Estimated by a model fitted to DFT

| Crystal | Functional | Work of separation [J/m²] |
|---|---|---|
| CoPt(100) deposited on V8N(100) | ML-predicted r²SCAN+rVV10 | 5.4 |